## yttrium copper nickel sulfide YCuNiS4 (P21/m), (001) facet
ML-r2SCAN+rVV10 results
electron work function: 5.80 eV

## K10MgCo4B2O13 (P1)
ML-r2SCAN meta-GGA results
me*: 0.75 m₀

## a-Ge0.41Te0.26Nb0.19Ti0.14O2.1
ML-r2SCAN meta-GGA results
remark: a learned potential made the glass
zero-frequency dielectric constant: 14.3

## gold chromium fluoride AuCrF6 (R-3)
ML-r2SCAN+U+rVV10 results
rigidity modulus: 29.8 GPa

## actinium silver oxide AcAgO2 (P63/mmc)
ML-r2SCAN meta-GGA results
ε_inf: 4.15

## Cu(ClO3)2 (P4/nbm), (001) facet, from the bulk band edges
ML-r2SCAN meta-GGA results
ionization potential (IP): 7.39 eV

## a-Te0.71Si0.13Se0.11Ge0.05
ML-r2SCAN+D3 results
remark: a learned potential made the glass
ΔEf: 0.01 eV per atom

## scandium tin nitride Sc7Sn3N2 (Cmmm)
ML-r2SCAN meta-GGA results
ΔEf: -1.17 eV per atom

## Na2GeTeIrO8 (R3)
ML-HSE06 hybrid DFT results
predicted Eg: 1.88 eV

## CaB4S7 (Pmn21), Te incorporated on the S sublattice (Te(S))
ML-r2SCAN with HSE06 band edges results
remark: further charges may be stable
(+1/0) CTL above the VBM: 0.72 eV

## C7H5ClN2O2 (P1)
ML-r2SCAN+rVV10 results
me*: 6.2 m₀

## copper titanium oxide Cu2TiO4 (P2221)
ML-r2SCAN meta-GGA results
r2SCAN-calculated ε_inf: 6.90

## Mn-Fe-Zn compound MnFeZn4 (P4/mmm), (101) facet
ML-r2SCAN meta-GGA results
γ_surf: 1.44 J/m^2

## CaRuSi2O7 (R3c)
ML-G0W0 with spin-orbit coupling results
predicted Eg: 2.09 eV

## a-Al0.68Zn0.32O1.34
ML-r2SCAN+rVV10 results
remark: a learned potential made the glass
energy of formation: -2.77 eV per atom

## BaZn3WSO6 (Pc)
ML-HSE06 hybrid DFT results
predicted Eg: 3.66 eV